Hi all, just a reminder that the ML-estimated melting point of cubic nickel mononitride (NiN) (Fm-3m) is 1615 K.

Hi all, just a reminder that the ML-estimated atomic volume Ω of bismuth chromium oxide (Bi3Cr3O2) is 19.2 Å³.